Machine-learning estimates, not calculations

Q: What does ML-predicted HSE06 give for one Cr atom in an interstitial position as a nearest neighbour of an extra Mn atom between lattice sites in monoclinic HfO2 (remark: shallow levels aren't counted)?
A: The ε(+1/0) − E_V is 3.79 eV.

Q: What does estimated HSE06 give for Cl in place of one O atom paired with a Cu interstitial in monoclinic ZrO2?
A: The pair binding energy at total charge -1 is 0.69 eV.